Compound & Space group & System & Functional & Remark & Result \\
\hline
hexagonal Mn$_{3}$TlGaAs$_{3}$Pt & P$\bar{6}$m2 & - & ML-r2SCAN+rVV10, quasi-harmonic to first order & - & r²SCAN orientation-averaged coefficient of linear thermal expansion at 300 K 16.9 ×10⁻⁶ K⁻¹ \\
tetragonal TiHfBa$_{2}$O$_{6}$ & P4mm & copper dopant on a hafnium site & ML-HSE06 hybrid DFT & further charges may be stable & (+/0) thermodynamic transition level above the valence band edge 0.31 eV \\
CuZn contact on Ge(110) & - & - & ML-r2SCAN meta-GGA & - & interface energy per unit area 0.96 J/m² \\
monoclinic SrB$_{7}$N$_{10}$ & Pc & carbon interstitial, in the growth that favours it most & ML-r2SCAN with HSE06 band edges & further charges may be stable & defect formation energy with E$_{F}$ halfway between the VBM and CBM 3.25 eV \\
tetragonal CoTi$_{3}$Te$_{4}$Se$_{2}$S$_{2}$ & I$\bar{4}$m2 & neutral cobalt-site vacancy, Co-rich & ML-r2SCAN+rVV10 & - & defect formation enthalpy ΔH$_{f}$ 1.18 eV \\
monoclinic Zn$_{5}$Hf$_{2}$Si$_{5}$Ge$_{3}$O$_{25}$ & Cc & temperature: 300 & ML-r2SCAN meta-GGA & - & isotropic average of the lattice thermal conductivity tensor at 300 K without isotopic disorder (phonon Boltzmann equation, r2SCAN meta-GGA) 3.9 W/m-K \\
Ge2SiSb3 & C2/m & (11-1) surface & ML-r2SCAN+rVV10 & - & γ$_{surf}$ 0.35 J/m² \\
melt-quenched amorphous AsTeSe (atomic ratio As:Te:Se = 17:65:18) & - & - & ML-r2SCAN+D3 & a learned potential made the glass & ΔE$_{f}$ 0.09 eV atom⁻¹ \\
tetragonal SnTi$_{16}$Sr$_{15}$O$_{48}$ & I4mm & - & ML-r2SCAN meta-GGA & - & isotropic average of the lattice thermal conductivity tensor at 300 K without isotopic disorder (phonon Boltzmann equation, r2SCAN meta-GGA) 2.61 W/m-K \\
crystalline HfMo on amorphous Al2O3 with 2 O/nm² between them & - & - & ML-r2SCAN meta-GGA & a learned potential made the glass & unrelaxed W$_{ad}$ 3.20 J/m² \\
melt-quenched amorphous Al$_{15.5}$Zn$_{15.5}$In$_{12.1}$O$_{56.9}$ & - & - & ML-r2SCAN meta-GGA & a learned potential made the glass & low-frequency dielectric constant 11.9 \\
lithium in aluminum at 500 K & - & - & ML-r2SCAN meta-GGA & - & free energy of grain boundary segregation -0.22 eV \\